ML-r2SCAN predicts that MgZn2B2Pd8Au4 in P4/nmm, No. 129 has a volume-specific absorption cross-section σ_abs/V of a small sphere in H₂O (700–1350 nm) of 4.5 μm²/μm³.